Surrogate-model predictions

compound & symmetry & case & functional & remark & result \\
\hline
diamond cubic Si & Fd-3m & first-neighbour pair formed by the Si monovacancy and an extra Cr atom between lattice sites & surrogate HSE06 & - & neutral-state association energy 2.87 eV \\
polar orthorhombic HfO2 & - & first-neighbour pair formed by a single Li interstitial and one K atom in place of a host Hf atom & ML-estimated HSE06 & shallow levels aren't counted & location of ε(+1/0) above the valence band edge 0.88 eV \\